According to ML-DFT (r2SCAN), a-Si18.2Al18.2O63.6 (remark: a learned potential made the glass) has an estimated gap with tail states of 4.56 eV.
At the ML-hybrid DFT (HSE06) level, a-GeSb4S5 (remark: a learned potential made the glass) shows an estimated gap without tail states of 1.95 eV.
According to ML-hybrid DFT (HSE06), a-GaGeSe (atomic ratio Ga:Ge:Se = 36:5:59) (remark: a learned potential made the glass) has an estimated gap without tail states of 2.48 eV.
According to ML-hybrid DFT (HSE06), a-Mg15.7Si9.8Al9Ta4.7O60.7 (remark: a learned potential made the glass) has an estimated gap with tail states of 5.29 eV.
At the ML-r2SCAN+D3 level, amorphous As18Sb13Si25Bi24Te20 (remark: a learned potential made the glass) shows an estimated gap without tail states of 1.19 eV.
At the ML-DFT (r2SCAN) level, a-Mg22.9Al11.2Ta7.5O58.4 (remark: a learned potential made the glass) shows an estimated gap with tail states of 3.95 eV.
According to ML-DFT (r2SCAN), a-Si26.2Ta5.9Al2.8O52N13 (remark: a learned potential made the glass) has an estimated gap with tail states of 2.71 eV.
At the ML-DFT (r2SCAN) level, amorphous Si81Al19 oxide (remark: a learned potential made the glass) shows an estimated gap with tail states of 5.01 eV.
According to ML-hybrid DFT (HSE06), amorphous Te49Sb15As7S29 (remark: a learned potential made the glass) has an estimated gap without tail states of 1.42 eV.
According to ML-hybrid DFT (HSE06), amorphous As56Y44 oxynitride with 32% N (remark: a learned potential made the glass) has an estimated gap with tail states of 3.66 eV.
At the ML-hybrid DFT (HSE06) level, a-Ta12.2Si10.9Y9.9O67.1 (remark: a learned potential made the glass) shows an estimated gap with tail states of 5.10 eV.
According to ML-DFT (r2SCAN), a-Si29.1Mg6.4O64.5 (remark: a learned potential made the glass) has an estimated gap with tail states of 4.59 eV.
According to ML-DFT (r2SCAN), a-Si24.3Al8.2Y4.9O51.3N11.3 (remark: a learned potential made the glass) has an estimated gap with tail states of 3.82 eV.
At the ML-r2SCAN+D3 level, a-SiTeSe (atomic ratio Si:Te:Se = 9:30:61) (remark: a learned potential made the glass) shows an estimated gap without tail states of 1.31 eV.
At the ML-DFT (r2SCAN) level, a-Si29.4Y2.7Sc2O65.9 (remark: a learned potential made the glass) shows an estimated gap with tail states of 4.83 eV.
According to ML-hybrid DFT (HSE06), amorphous Sc63Si37 oxide (remark: a learned potential made the glass) has an estimated gap with tail states of 5.47 eV.
At the ML-r2SCAN+D3 level, a-AsTeSe (atomic ratio As:Te:Se = 12:48:40) (remark: a learned potential made the glass) shows an estimated gap without tail states of 1.06 eV.
At the ML-hybrid DFT (HSE06) level, amorphous As35Si12Se53 (remark: a learned potential made the glass) shows an estimated gap without tail states of 2.36 eV.
At the ML-r2SCAN+D3 level, amorphous Ge25Si5Se70 (remark: a learned potential made the glass) shows an estimated gap without tail states of 1.78 eV.
At the ML-DFT (r2SCAN) level, amorphous Sb52Al41Ti7 oxynitride with 32% N (remark: a learned potential made the glass) shows an estimated gap with tail states of 2.12 eV.
According to ML-r2SCAN+D3, amorphous Si17S69Se14 (remark: a learned potential made the glass) has an estimated gap without tail states of 2.42 eV.
According to ML-hybrid DFT (HSE06), a-Si24Ta8.4Y4O40.7N22.9 (remark: a learned potential made the glass) has an estimated gap with tail states of 3.55 eV.
At the ML-hybrid DFT (HSE06) level, a-Mg23.4Al13Si6.9O56.7 (remark: a learned potential made the glass) shows an estimated gap with tail states of 4.90 eV.
According to ML-DFT (r2SCAN), a-Si25.8Al7La2.1O65.2 (remark: a learned potential made the glass) has an estimated gap with tail states of 4.47 eV.